Machine-learning estimates, not calculations

At the ML-predicted r2SCAN+rVV10 level, LaPt₂ (111) grown on NdCd (111) shows a work of separation of 3.2 J/m².